Task: estimate the ML-r2SCAN result for a (001) slab of ErY (Cmcm).
Answer: E_surf 1.09 J/m2

Task: estimate the ML-r2SCAN result for the (100) surface of NaMgN (Cmce).
Answer: ionization potential (IP) 2.07 eV

Q: What does ML-r2SCAN give for the (112) surface of Sc5Ni4Pt (P4/mmm)?
A: The workfunction is 3.46 eV.

Q: What does ML-r2SCAN give for amorphous Ta37Zr26Y24Sc13 oxide (remark: a learned potential made the glass)?
A: The εs is 20.9.

Task: estimate the ML-r2SCAN result for YPt4Ga6 (P-6m2).
Answer: formation energy per atom -0.81 eV/atom

Task: estimate the ML-r²SCAN+rVV10 result for a (023) slab of Zr4SiN2 (Cmcm).
Answer: workfunction 3.45 eV

Task: estimate the ML-r²SCAN+rVV10 with HSE06 band edges result for Fm-3m rubidium oxide (111) covered by Pm-3m nickel monoaluminide (111), coincidence cell 3 (remark: this method failed a lab check).
Answer: φBn 1.56 eV

Q: What does ML-r²SCAN with HSE06 band edges give for Se replacing As in Ti2RhIrAs2 (Pm) (in the growth that favours it most) (remark: further charges may be stable)?
A: The defect formation enthalpy with the Fermi energy at midgap is 1.13 eV.